Compound; Symmetry; Case; Theory; Remark; Result
InAg3SeS2; R3m; -; ML-r²SCAN+rVV10; without LO-TO splitting; highest zone-center phonon frequency 311 cm⁻¹
Mg2Zr3Cu2Ir2; P4mm; (100) facet; ML-DFT (r2SCAN); -; surface energy 1.72 J/m²
NaZnPbCrSe4; Imma; -; ML-hybrid DFT (HSE06); -; estimated band gap 0.45 eV
Ba3Ra2V4O15; P-3m1; -; ML-DFT (r2SCAN); -; electronic permittivity by r2SCAN 3.55
Ba5Li3La3Te3P6Se4; P-1; -; ML-r²SCAN and r²SCAN+rVV10; -; static dielectric constant 14.5
La6Mn24V4N15; R-3m; -; ML-DFT (r2SCAN); without LO-TO splitting; highest zone-center phonon frequency 659 cm⁻¹
Nb5GaSi2; I4/mcm; (100) facet; ML-DFT (PBEsol); -; work function 4.14 eV
Mo6PGa; Pm-3; -; ML-DFT (r2SCAN); -; shear modulus 126 GPa
WF4; P42/mnm; -; ML-r²SCAN+U+rVV10; without LO-TO splitting; highest zone-center phonon frequency 702 cm⁻¹
AlSb0.6875P0.3125/AlSb heterojunction, pseudomorphic on GaAs(001); -; -; ML-HSE06 with spin–orbit coupling; this method failed a lab check; electron barrier from the first layer into the second 0.03 eV
P63mc BeO(10-10) on Fm-3m SrS(100); -; -; ML-r²SCAN+rVV10 with HSE06 band edges; -; valence offset (film less substrate) -2.57 eV
Sc2Zn8Ag; P4/mmm; -; ML-DFT (r2SCAN); -; shear modulus 38.3 GPa